Surrogate-model predictions for known or invented materials (not calculations).

We ran ML-r²SCAN+rVV10 on the CsRh14Te2(113) surface [P4/mmm, tetragonal] and found that its vacuum work function is 3.76 eV.